Estimated by a model fitted to DFT

R-3c LaAlO3(01-12) with a Fm-3m CaO(100) overlayer / surrogate r2SCAN+rVV10 / work of separation: 0.83 J/m²
Fm-3m Co(110) with a P63/mcm Zr5Si3(10-10) overlayer / surrogate r2SCAN+rVV10 / work of separation: 4.23 J/m²
Pnma SrGd2O4(001) with a P213 RuSi(100) overlayer / surrogate r2SCAN+rVV10 / work of separation: 1.48 J/m²
P-62m TaN(10-10) with a Fm-3m Co2MnAl(111) overlayer / surrogate r2SCAN+rVV10 / work of separation: 4.57 J/m²